Estimates from a network trained on simulations for possibly hypothetical materials (not calculations)

| crystal | space group | system | method | remark | result |
|---|---|---|---|---|---|
| tetragonal MgCdSn$_{2}$As$_{4}$ | I$\bar{4}$ | point defect Li$_{Mg}$ | ML-HSE06 hybrid DFT | further charges may be stable | transition level ε(0/-) measured from the VBM 0.01 eV |
| orthorhombic YMgGa$_{3}$ (010) | Cmcm | - | ML-r2SCAN meta-GGA | - | *H$_{2}$O adsorption energy ΔE from r2SCAN -0.77 eV |